Surrogate-model predictions

bulk hexagonal BN, silver atom occupying a boron site next to a vacant boron site by ML-HSE06 (remark: shallow levels aren't counted) -> ε(0/-1) referenced to the valence band edge 1.74 eV
beta-Ga2O3 (C2/m), substitutional Nb on the Ga site next to Fe occupying one Ga site by surrogate HSE06 -> complex binding energy with E_F at mid-gap 0.1 eV
HfZrO4 (Pc), single Be interstitial and the Na-on-Hf substitution side by side, an ordered alloy by estimated HSE06 -> binding energy (positive if they attract) (between neutral defects) 7.39 eV
TiO2, Mn_i^+2, anatase by ML-estimated r2SCAN -> hopping barrier for long-range diffusion 0.85 eV